Sc$_{6}$Pt$_{5}$Sn (Immm, no. 71) / ML-DFT-r2SCAN / volume-specific absorption cross-section σ$_{abs}$/V of a small sphere in H₂O (400–700 nm): 24.7 μm²/μm³
Ca$_{2}$Au$_{4}$GaGe$_{3}$ (P-4m2, no. 115) / ML-DFT-r2SCAN / volume-specific absorption cross-section σ$_{abs}$/V of a small sphere in H₂O (400–700 nm): 21.6 μm²/μm³
Ba$_{6}$N$_{3}$Se (P2$_{1}$/m, no. 11) / ML-r²SCAN+rVV10 / volume-specific absorption cross-section σ$_{abs}$/V of a small sphere in H₂O (400–700 nm): 9.1 μm²/μm³
In$_{3}$Ga$_{5}$Sn$_{3}$Pt$_{4}$ (I222, no. 23) / ML-DFT-r2SCAN / volume-specific absorption cross-section σ$_{abs}$/V of a small sphere in H₂O (400–700 nm): 12.4 μm²/μm³
BaCu$_{4}$Ga$_{2}$ (I4/mcm, no. 140) / ML-DFT-r2SCAN / volume-specific absorption cross-section σ$_{abs}$/V of a small sphere in H₂O (400–700 nm): 21.7 μm²/μm³
Mg$_{5}$Si$_{3}$ (P6$_{3}$/mcm, no. 193) / ML-DFT-r2SCAN / volume-specific absorption cross-section σ$_{abs}$/V of a small sphere in H₂O (400–700 nm): 8.33 μm²/μm³
ZrNbAl (Pmmm) / ML-DFT-r2SCAN / volume-specific absorption cross-section σ$_{abs}$/V of a small sphere in H₂O (400–700 nm): 13.3 μm²/μm³
CaPd2Al (R-3m) / ML-DFT-r2SCAN / volume-specific absorption cross-section σ$_{abs}$/V of a small sphere in H₂O (400–700 nm): 34.5 μm²/μm³
W$_{2}$Pd$_{3}$Ni (P4mm, no. 99) / ML-DFT-r2SCAN / volume-specific absorption cross-section σ$_{abs}$/V of a small sphere in H₂O (400–700 nm): 11.0 μm²/μm³
Fe$_{6}$CoIr$_{2}$Rh$_{5}$ (P2/m, no. 10) / ML-DFT-r2SCAN / volume-specific absorption cross-section σ$_{abs}$/V of a small sphere in H₂O (400–700 nm): 10.0 μm²/μm³
HfHg$_{4}$Ca (F-43m, no. 216) / ML-DFT-r2SCAN / volume-specific absorption cross-section σ$_{abs}$/V of a small sphere in H₂O (400–700 nm): 15.9 μm²/μm³
AcSb$_{5}$RhPb$_{4}$O$_{19}$ (P3m1, no. 156) / ML-DFT-r2SCAN / volume-specific absorption cross-section σ$_{abs}$/V of a small sphere in H₂O (400–700 nm): 2.93 μm²/μm³
BaSc$_{2}$SnGa (P4/mmm, no. 123) / ML-DFT-r2SCAN / volume-specific absorption cross-section σ$_{abs}$/V of a small sphere in H₂O (400–700 nm): 17.3 μm²/μm³
LaRhS (P-6m2, no. 187) / ML-DFT-r2SCAN / volume-specific absorption cross-section σ$_{abs}$/V of a small sphere in H₂O (400–700 nm): 13.0 μm²/μm³
La$_{2}$Zn$_{2}$In$_{3}$ (C2/m, no. 12) / ML-DFT-r2SCAN / volume-specific absorption cross-section σ$_{abs}$/V of a small sphere in H₂O (400–700 nm): 14.8 μm²/μm³
VMnRuAl (F-43m, no. 216) / ML-DFT-r2SCAN / volume-specific absorption cross-section σ$_{abs}$/V of a small sphere in H₂O (400–700 nm): 8.74 μm²/μm³
Y$_{5}$Ni$_{2}$Ge$_{2}$ (Cmce, no. 64) / ML-DFT-r2SCAN / volume-specific absorption cross-section σ$_{abs}$/V of a small sphere in H₂O (400–700 nm): 18.8 μm²/μm³
Ti$_{2}$Zn (Cmcm, no. 63) / ML-DFT-r2SCAN / volume-specific absorption cross-section σ$_{abs}$/V of a small sphere in H₂O (400–700 nm): 13.4 μm²/μm³
Y$_{3}$Sc$_{2}$In$_{2}$AuS$_{8}$ (P4/mmm, no. 123) / ML-DFT-r2SCAN / volume-specific absorption cross-section σ$_{abs}$/V of a small sphere in H₂O (400–700 nm): 10.8 μm²/μm³
Al$_{4}$Ga$_{6}$Cu$_{2}$PdPt$_{3}$ (Amm2, no. 38) / ML-DFT-r2SCAN / volume-specific absorption cross-section σ$_{abs}$/V of a small sphere in H₂O (400–700 nm): 15.7 μm²/μm³
Ti$_{4}$Mg$_{3}$Al (Pbam, no. 55) / ML-DFT-r2SCAN / volume-specific absorption cross-section σ$_{abs}$/V of a small sphere in H₂O (400–700 nm): 16.3 μm²/μm³
ordered BaZn$_{0.75}$Mg$_{0.25}$ (Pmm2, no. 25) / ML-DFT-r2SCAN / volume-specific absorption cross-section σ$_{abs}$/V of a small sphere in H₂O (400–700 nm): 35.4 μm²/μm³
Nb$_{3}$V$_{2}$W$_{3}$ (Immm, no. 71) / ML-DFT-r2SCAN / volume-specific absorption cross-section σ$_{abs}$/V of a small sphere in H₂O (400–700 nm): 11.4 μm²/μm³
Sc$_{3}$RhGaAl$_{2}$Si$_{2}$ (Amm2, no. 38) / ML-DFT-r2SCAN / volume-specific absorption cross-section σ$_{abs}$/V of a small sphere in H₂O (400–700 nm): 10.6 μm²/μm³